Machine-learning estimates, not calculations

formula	symmetry	system	method	remark	result
baddeleyite-type HfO$_{2}$	-	Ta$_{\mathrm{Hf}}$–Li$_{\mathrm{i}}$ center	ML-HSE06	shallow levels aren't counted	charge-state transition level (0/+) referenced to the VBM 4.78 eV
wurtzite GaN	P6$_{3}$mc, #186	v$_{\mathrm{Ga}}$–O$_{\mathrm{i}}$ center	ML-HSE06	-	binding energy (energy cost of separating the pair) for v$_{\mathrm{Ga}}^{-}$ + O$_{\mathrm{i}}^{0}$ -> (v$_{\mathrm{Ga}}$–O$_{\mathrm{i}}$)$^{-}$ 2.2 eV
alpha-quartz SiO$_{2}$	P3$_{2}$21, #154	Ca$_{\mathrm{Si}}$–Zr$_{\mathrm{Si}}$ center	ML-HSE06	-	binding energy (energy cost of separating the pair) for Ca$_{\mathrm{Si}}^{-}$ + Zr$_{\mathrm{Si}}^{0}$ -> (Ca$_{\mathrm{Si}}$–Zr$_{\mathrm{Si}}$)$^{-}$ 0.48 eV
4H-SiC	P6$_{3}$mc, #186	As$_{\mathrm{Si}}$–Se$_{\mathrm{Si}}$ center	surrogate HSE06	-	binding energy (energy cost of separating the pair) for As$_{\mathrm{Si}}^{+}$ + Se$_{\mathrm{Si}}^{0}$ -> (As$_{\mathrm{Si}}$–Se$_{\mathrm{Si}}$)$^{+}$ 0.22 eV